Approximate values from a learned model for known or invented materials (not calculations):

Compound, Theory, Remark, Formation energy [eV/atom]
a-Si24.1Li10.7Al4.7O60.6, ML-r2SCAN+rVV10, a learned potential made the glass, -2.91
a-Hf21.7Mg11.7Ta3.3O63.3, ML-r2SCAN+rVV10, a learned potential made the glass, -3.47